# ML estimates for known or invented materials

[ML-DFT (r2SCAN)] intermetallic Y2Al3Sn4 [Cmce]: imaginary dielectric function ε2 (interband only) at 2 eV = 34.6
[ML-DFT (r2SCAN)] Sr5Tl6Ga3PPt4 [P-3m1]: imaginary dielectric function ε2 (interband only) at 2 eV = 15.3
[ML-DFT (r2SCAN)] intermetallic HfNiAg [I4mm]: imaginary dielectric function ε2 (interband only) at 2 eV = 15.2
[ML-DFT (r2SCAN)] intermetallic RhZn2Ga [P6_3/mmc]: imaginary dielectric function ε2 (interband only) at 2 eV = 10.1
[ML-DFT (r2SCAN)] Y4Mg3Zr9Au19 [Im-3m]: imaginary dielectric function ε2 (interband only) at 2 eV = 13.1
[ML-DFT (r2SCAN)] MgNi6In8 [R-3]: imaginary dielectric function ε2 (interband only) at 2 eV = 18.1
[ML-DFT (r2SCAN)] intermetallic La2Ni4InAl3 [P-4m2]: imaginary dielectric function ε2 (interband only) at 2 eV = 15.3
[ML-DFT (r2SCAN)] niobium ruthenium antimonide Nb5Ru6Sb [Immm]: imaginary dielectric function ε2 (interband only) at 2 eV = 35.8
[ML-DFT (r2SCAN)] SrMgGa2Si [Imm2]: imaginary dielectric function ε2 (interband only) at 2 eV = 20.7
[ML-DFT (r2SCAN)] intermetallic BaAgGa5 [P1]: imaginary dielectric function ε2 (interband only) at 2 eV = 27.1
[ML-DFT (r2SCAN)] Sr2Ir4Pt3Al [P-4m2]: imaginary dielectric function ε2 (interband only) at 2 eV = 24.2
[ML-DFT (r2SCAN)] intermetallic Ta4ScGa [P4/mcc]: imaginary dielectric function ε2 (interband only) at 2 eV = 22.6
[ML-DFT (r2SCAN)] molybdenum chromium carbide MoCr22C6 [F-43m]: imaginary dielectric function ε2 (interband only) at 2 eV = 33.6
[ML-DFT (r2SCAN)] niobium aluminum carbide Nb2AlC6 [P6/mmm]: imaginary dielectric function ε2 (interband only) at 2 eV = 11.7
[ML-DFT (r2SCAN)] CaNi2P2 [I4/mmm]: imaginary dielectric function ε2 (interband only) at 2 eV = 11.3
[ML-DFT (r2SCAN)] SrPt2GeMo [P4/nmm]: imaginary dielectric function ε2 (interband only) at 2 eV = 20.1
[ML-DFT (r2SCAN)] intermetallic NdRuSc [P4/nmm]: imaginary dielectric function ε2 (interband only) at 2 eV = 21.8
[ML-DFT (r2SCAN)] Ir3Co6In4Zn4Ta [Pm]: imaginary dielectric function ε2 (interband only) at 2 eV = 22.8
[ML-DFT (r2SCAN)] intermetallic Ni5Zn2 [C2/c]: imaginary dielectric function ε2 (interband only) at 2 eV = 18.5
[ML-DFT (r2SCAN)] Ir3Pt4In [R-3m]: imaginary dielectric function ε2 (interband only) at 2 eV = 25.9
[ML-DFT (r2SCAN)] HfRuRhAl [I212121]: imaginary dielectric function ε2 (interband only) at 2 eV = 19.5
[ML-DFT (r2SCAN)] AgAuZn [Cmcm]: imaginary dielectric function ε2 (interband only) at 2 eV = 6.8
[ML-DFT (r2SCAN)] intermetallic Na8EuSn6 [P2_1/m]: imaginary dielectric function ε2 (interband only) at 2 eV = 13.1
[ML-DFT (r2SCAN)] Al8Ge3MoC [R-3m]: imaginary dielectric function ε2 (interband only) at 2 eV = 23.1